Machine-learning estimates, not calculations

ML-estimated r²SCAN+rVV10 run on Cd(0001) covered by Ir3Si4(100) finished: work of separation W_sep = 1.77 J/m²
ML-estimated r²SCAN+rVV10 run on cubic HfO2(110) covered by PrN(100) finished: work of separation W_sep = 1.34 J/m²
ML-estimated r²SCAN+rVV10 run on PtTe(0001) covered by Zr(0001) finished: work of separation W_sep = 2.43 J/m²
ML-estimated r²SCAN+rVV10 run on Sb2S3(101) covered by Ir2Si(001) (remark: this method failed a lab check: work of separation) finished: work of separation W_sep = 2.04 J/m²
ML-estimated r²SCAN+rVV10 run on TiAl(101) on a MoN-terminated MoN(11−20) substrate (remark: this method has passed no lab check, and failed one on pairs that react) finished: work of separation W_sep = 4.23 J/m²
ML-estimated r²SCAN+rVV10 run on InS(101) covered by Au(110) (remark: this method failed a lab check: work of separation) finished: work of separation W_sep = 1.16 J/m²
ML-estimated r²SCAN+rVV10 run on I4/mmm Pt2Si(112) on P63/mmc Zn(0001) finished: work of separation W_sep = 2.15 J/m²
ML-estimated r²SCAN+rVV10 run on ThOTe(001) covered by KYS2(10-14) finished: work of separation W_sep = 0.41 J/m²
ML-estimated r²SCAN+rVV10 run on Cmcm HfGe2(010) on Fm-3m BaF2(111) (remark: this method failed a lab check: work of separation) finished: work of separation W_sep = 0.73 J/m²
ML-estimated r²SCAN+rVV10 run on Ag(001) on a BaO(110) substrate (remark: this method failed a lab check: a work of adhesion's change between two substrates) finished: work of separation W_sep = 0.92 J/m²
ML-estimated r²SCAN+rVV10 run on CuAlS2(110) covered by YNiSb(110) finished: work of separation W_sep = 1.15 J/m²
ML-estimated r²SCAN+rVV10 run on Pt2Si(100) covered by Ag3Sn(100) finished: work of separation W_sep = 2.34 J/m²
ML-estimated r²SCAN+rVV10 run on Hf(0001) on Ti5Si3(10−10) (Mn5Si3 structure) (remark: this method has passed no lab check, and failed one on pairs that react) finished: work of separation W_sep = 4.02 J/m²
ML-estimated r²SCAN+rVV10 run on P-3m1 Ta2C(01-11) on Fm-3m Ir(111) finished: work of separation W_sep = 5.01 J/m²
ML-estimated r²SCAN+rVV10 run on AgInSe2(110) covered by Ga4GeO8(001) finished: work of separation W_sep = 0.75 J/m²
ML-estimated r²SCAN+rVV10 run on Ru(0001) on an AlF3(01−12) substrate (remark: this method failed a lab check: a work of adhesion's change between two substrates) finished: work of separation W_sep = 0.45 J/m²
ML-estimated r²SCAN+rVV10 run on BaMg2Bi2(0001) covered by PbF2(110) finished: work of separation W_sep = 0.95 J/m²
ML-estimated r²SCAN+rVV10 run on RbSmO2(0001) covered by hexagonal YSi2(10-11) (remark: this method failed a lab check: work of separation) finished: work of separation W_sep = 0.3 J/m²
ML-estimated r²SCAN+rVV10 run on Fddd TiGe2(001) on R-3c Ga2O3(0001) (remark: this method failed a lab check: work of separation) finished: work of separation W_sep = 1.55 J/m²
ML-estimated r²SCAN+rVV10 run on Ag(100) covered by TiSb2(110) finished: work of separation W_sep = 1.71 J/m²
ML-estimated r²SCAN+rVV10 run on Pb(111) on a RhSi(110) substrate (remark: this method has passed no lab check, and failed one on pairs that react) finished: work of separation W_sep = 1.34 J/m²
ML-estimated r²SCAN+rVV10 run on P63/mmc Dy(0001) on P4/mmm MnPt(101) finished: work of separation W_sep = 3.31 J/m²
ML-estimated r²SCAN+rVV10 run on MgF2(100) covered by Pt2Ge(10-10) (remark: this method failed a lab check: work of separation) finished: work of separation W_sep = 0.35 J/m²
ML-estimated r²SCAN+rVV10 run on Y2Ti2O7(100) covered by TaC(100) (remark: this method failed a lab check: work of separation) finished: work of separation W_sep = 1.29 J/m²